{"compound": "PbSm2ZrS7", "space_group": "Imma", "system": "(100) surface plane", "method": "ML-r²SCAN", "remark": "4f levels left out", "ionisation energy [eV]": 5.92}